Machine-learning estimates, not calculations

{"formula": "hafnium dioxide", "sg": "Pca2₁", "case": "magnesium at the hafnium position complexed with the vanadium interstitial", "xc": "surrogate HSE06 hybrid DFT", "binding energy of the complex (> 0 is attractive) for (Mg_Hf-vanadiumᵢ)× from Mg_Hf′′ + vanadiumᵢ•• [eV]": 1.56}